# Surrogate-model predictions for known or invented materials

[ML-r2SCAN+U shifted to the HSE06 gap] 1T-Li2NiO2: direct absorption edge (α = 10 μm⁻¹) = 5.6 eV
[ML-r2SCAN] Sr3Ge5 (Cmcm, No. 63): absorptive part ε2 of the complex permittivity for 633 nm light = 13
[ML-r2SCAN] V3SbN (Cmcm, No. 63): imaginary part of the interband dielectric function at 1.5 eV = 28
[ML-r2SCAN] FePt3Al2 (P4/mmm, No. 123): optical reflectivity R at 633 nm = 57 %